- KHg(NO₃)Cl₂ (P6₃/mmc, no. 194): ML-hybrid DFT (HSE06) predicted energy band gap 4.70 eV
- EuTaO4 (P2/c): ML-DD-r²SCANH with spin-orbit coupling predicted energy band gap 4.24 eV